Estimates from a network trained on simulations for materials that may not exist:

Calculations on a film of SiO₂(100) [P4₁2₁2] on LiCoO₂(10-14) [R-3m] with ML-r2SCAN+rVV10 with HSE06 band edges yield a VBM of SiO₂ relative to LiCoO₂ of -1.7 eV.
With ML-r2SCAN+rVV10 with HSE06 band edges, we obtain for R3m BaTiO3(11-20) on I-42d CuGaS2(101) a VBM of BaTiO₃ relative to CuGaS₂ of -2.6 eV.
Calculations on P4/nmm WO3(001) on P-3m1 Ba3MgNb2O9(01-11), fit 3 with ML-r2SCAN+rVV10 with HSE06 band edges yield a VBM of WO₃ relative to Ba₃MgNb₂O₉ of -1.1 eV.
Calculations on R-3 TiNb3O6(11-20) on Pna21 MgGeN2(010) with ML-r2SCAN+rVV10 with HSE06 band edges yield a VBM of TiNb₃O₆ relative to MgGeN₂ of 1.5 eV.
Calculations on a film of SiS₂(100) [Ibam] on Ho₂O₂Se(01-11) [P-3m1] with ML-r2SCAN+rVV10 with HSE06 band edges (remark: 4f levels left out) yield a VBM of SiS₂ relative to Ho₂O₂Se of -2.0 eV.
With ML-r2SCAN+rVV10 with HSE06 band edges, we obtain for a film of Mg₂SiO₄(101) [Pnma] on KCuO₂(010) [Cmcm] a VBM of Mg₂SiO₄ relative to KCuO₂ of 0.2 eV.
Calculations on Fm-3m CaS(100) on F-43m ThNiSn(110), fit 2 with ML-r2SCAN+rVV10 with HSE06 band edges yield a VBM of CaS relative to ThNiSn of -2.4 eV.
With ML-r2SCAN+rVV10 with HSE06 band edges, we obtain for a film of BaF₂(110) [Fm-3m] on HfO₂(110) [Fm-3m] a VBM of BaF₂ relative to HfO₂ of -3.3 eV.
Calculations on a film of La₂SiO₅(010) [P2₁/c] on MoS₂(0001) [R3m] with ML-r2SCAN+rVV10 with HSE06 band edges yield a VBM of La₂SiO₅ relative to MoS₂ of -1.3 eV.
With ML-r2SCAN+rVV10 with HSE06 band edges, we obtain for R-3c AlF3(10-11) on R-3 ZnTiO3(0001), fit 3 a VBM of AlF₃ relative to ZnTiO₃ of -3.9 eV.
Calculations on a film of Li₂PdO₂(001) [Immm] on SiC(110) [F-43m] with ML-r2SCAN+rVV10 with HSE06 band edges yield a VBM of Li₂PdO₂ relative to SiC of -1.0 eV.
Calculations on a film of NaBr(110) [Fm-3m] on SrN₆(011) [Fddd], lattice match 3 with ML-r2SCAN+rVV10 with HSE06 band edges yield a VBM of NaBr relative to SrN₆ of -0.2 eV.